Estimated by a model fitted to DFT

| Formula | Space group | Case | Method | Remark | Result |
|---|---|---|---|---|---|
| α-germanium | - | Co_{i}-C_{Ge} | ML-HSE06 hybrid DFT | - | binding energy (positive if they attract) (between neutral defects) -0.01 eV |
| rhombohedral LaAlO3 | R-3c | Mg on Al's site next to Nb on Al's site | surrogate HSE06 hybrid DFT | shallow levels aren't counted | transition level below conduction band (0/-1) 0.76 eV |
| 4H-silicon carbide | - | migration of the Zn_{C}–Vac_{C} pair, singly negative | ML-r2SCAN meta-GGA | - | migration barrier 4.17 eV |
| fcc rhodium metal | - | migration of the O_{Rh}–Vac_{Rh} pair | estimated r2SCAN meta-GGA | - | migration barrier 1.1 eV |
| calcium fluoride | #225 | N_{i}-Mn_{i} | estimated HSE06 hybrid DFT | shallow levels aren't counted | transition level below conduction band (+2/+1) 5.69 eV |
| alpha-Al2O3 | R-3c | B on Al's site next to Ge on Al's site | surrogate HSE06 hybrid DFT | - | binding energy (positive if they attract) (B_Al(+1) + Ge_Al(+1) → B_Al–Ge_Al(+2)) -0.05 eV |
| cubic indium phosphide | #216 | P_{In}-Hf_{In} | ML-HSE06 hybrid DFT | - | binding energy (positive if they attract) (Hf_In(+1) + P_In(+1) → Hf_In–P_In(+2)) -0.17 eV |
| monoclinic HfO2 | P21/c | Mo on Hf's site next to Zr on Hf's site | ML-estimated HSE06 hybrid DFT | shallow levels aren't counted | transition level above valence band (-1/-3) 5.54 eV |
| monoclinic zirconium dioxide | - | Cr_{i} migration, doubly positive | ML-predicted HSE06 hybrid DFT | - | migration barrier 2.55 eV |
| h-BN | P63/mmc | In on B's site next to Zn on B's site | ML-estimated HSE06 hybrid DFT | shallow levels aren't counted | transition level above valence band (0/-1) 2.05 eV |
| bixbyite indium(III) oxide | #206 | Cl_{O}-C_{O} | ML-estimated HSE06 hybrid DFT | shallow levels aren't counted | transition level above valence band (+7/+5) 1 eV |
| rutile tin dioxide | #136 | Vac_{Sn}-Cu_{Sn} | estimated HSE06 hybrid DFT | shallow levels aren't counted | transition level below conduction band (+1/0) 2.23 eV |
| zinc-blende boron arsenide | - | Ta_{i} migration, singly negative | ML-r2SCAN meta-GGA | - | migration barrier 2.49 eV |
| rock-salt magnesium oxide | - | migration of the Sn_{Mg}–Vac_{Mg} pair, doubly negative | surrogate r2SCAN meta-GGA | - | migration barrier 2.46 eV |
| monoclinic gallium(III) oxide | - | Cl_{i}-Ca_{Ga} | ML-estimated HSE06 hybrid DFT | - | binding energy (positive if they attract) (between neutral defects) 2.86 eV |
| α-quartz silica | - | migration of the As_{O}–Vac_{O} pair, singly negative | ML-r2SCAN meta-GGA | - | migration barrier 4.62 eV |
| tetragonal STO | - | H_{i} migration, singly negative | surrogate r2SCAN meta-GGA | - | migration barrier 0.8 eV |
| zinc-blende aluminum arsenide | - | migration of the W_{Al}–Vac_{Al} pair, net charge 0 | surrogate r2SCAN meta-GGA | - | migration barrier 2.23 eV |
| zinc-blende ZnTe | - | Fe_{i} migration, net charge 0 | estimated r2SCAN meta-GGA | - | migration barrier 0.48 eV |
| diamond cubic Si | Fd-3m | vacancy of Si next to interstitial C | estimated HSE06 hybrid DFT | - | binding energy (positive if they attract) (between neutral defects) 3.23 eV |
| wurtzite BeO | P63mc | Ge on Be's site next to Lu on Be's site | estimated HSE06 hybrid DFT | - | binding energy (positive if they attract) (Ge_Be(-2) + Lu_Be(+1) → Ge_Be–Lu_Be(-1)) 2.33 eV |
| InGaZnO4 | P2/m | B on Zn's site next to interstitial F, an ordered alloy | surrogate HSE06 hybrid DFT | shallow levels aren't counted | transition level above valence band (+2/+1) 0.11 eV |
| wurtzite AlN | P63mc | Re on Al's site next to Zn on Al's site | surrogate HSE06 hybrid DFT | - | binding energy (positive if they attract) (between neutral defects) 3.1 eV |
| zinc-blende SiGe | F-43m | interstitial Li next to interstitial O, an ordered alloy | estimated HSE06 hybrid DFT | - | binding energy (positive if they attract) (Li_i(+1) + O_i(0) → Li_i–O_i(+1)) 0.35 eV |